In3 La1 Pt1 (I4mm) was studied in ML-r²SCAN, where its optical reflectivity R at 550 nm equals 54 %.

C₂H₃₀MgO₁₈Mo₂ (R3̄) was studied in ML-r²SCAN+rVV10 shifted to the HSE06 gap, where its Abbe number equals 43.

La2 Nb1 Pd9 (P4/mmm) was studied in ML-r²SCAN, where its E-modulus equals 153 GPa.

Ga1 Ta1 V1 (Imma) was studied in ML-r²SCAN, where its density of states at the Fermi energy including spin-orbit interaction equals 0.62 per eV per atom.